Learned estimates of DFT results for known or invented materials.

tetragonal RuPtLa [I4$_{1}$md]; ML-r2SCAN; reflectance (450 nm) 54.2 %
V5Si6 [Cmmm]; ML-r2SCAN; elastic constant (C66) 123.6 GPa